Surrogate-model predictions

Compound & Case & Theory & Remark & (7+/6+) charge transition level below the CBM [eV] \\
\hline
monoclinic hafnium(IV) oxide & nitrogen–beryllium complex (N$_{\mathrm{O}}$–Be$_{\mathrm{i}}$) & ML-HSE06 & shallow levels aren't counted & 5.36 \\